{"compound": "monoclinic SnVO₄F", "space_group": "C2/m", "method": "ML-r²SCAN", "shear modulus [GPa]": 34}
{"compound": "rhombohedral MgGe₄Te₂", "space_group": "R-3m", "method": "ML-r²SCAN+rVV10", "shear modulus [GPa]": 28}
{"compound": "trigonal NaVTeO₆", "space_group": "P-31c", "method": "ML-r²SCAN", "shear modulus [GPa]": 34}
{"compound": "tetragonal Ba₃FeMo₂O₉", "space_group": "P4/mmm", "method": "ML-r²SCAN", "shear modulus [GPa]": 90}